# Surrogate-model predictions for known or invented materials (not simulated directly)

Within ML-HSE06 + spin-orbit coupling, In0.3125Ga0.6875As0.8125Sb0.1875/Zn0.125Cd0.5625Mg0.3125S0.5Se0.5 on InP(001) (remark: this method failed a lab check) is found to have a valence band offset (In0.3125Ga0.6875As0.8125Sb0.1875 relative to Zn0.125Cd0.5625Mg0.3125S0.5Se0.5) of 1.6 eV.
Within ML-r2SCAN+rVV10, ML WSSe (S side down) on a Cu3Au(111) electrode is found to have a work of separation without relaxation of 0.7 J/m^2.
SrCu2SnPdO8 (P2) was studied in ML-r²SCAN, where its modulus of rigidity equals 55 GPa.
Within ML-r²SCAN, Zn and Cu on each other's sites in PtCu2Zn (P4/mmm) (charge: 0) is found to have a site-exchange energy for two neighboring atoms of 0.4 eV.
Within ML-r²SCAN, MgMoO4·H2O (C2/c) (at 300 K) is found to have a kL (no isotope scattering) of 3 W/(m·K).
The Li interstitial in AlC2P (P31c) was studied in an ML model of the study of a defect (r2SCAN, against HSE06's band edges) (remark: further charges may be stable), where its mid-gap defect formation energy in the most favourable chemical-potential limit equals 1.1 eV.
The (11-20) surface of Y10PtIn3 (P63/mmc) was studied in ML-PBEsol, where its workfunction equals 3.3 eV.
Within ML-HSE06, Na16Ac3ScGeTe12 (I-4m2) (remark: without LO-TO splitting) is found to have a highest-frequency Γ mode without LO–TO splitting of 222 cm^-1.
ZrNbCo3 (Cmcm) was studied in ML-PBEsol, where its electrical resistivity at 300 K equals 65 uOhm cm.
Within ML-r²SCAN, the neutral S vacancy in Na2PuSe2S (C2/m) (S-rich) is found to have a formation energy E_f of 2.9 eV.
The (11-20) facet of HfTi6Zn9Cu4Ir (P3m1) was studied in ML-r²SCAN, where its surface energy σ equals 1.9 J/m^2.
Within ML-RPBE, the (102) surface of CuAu4Sn (Pmmm) is found to have an energy of hydrogen adsorption with the revised Perdew–Burke–Ernzerhof (RPBE) functional of 0.2 eV.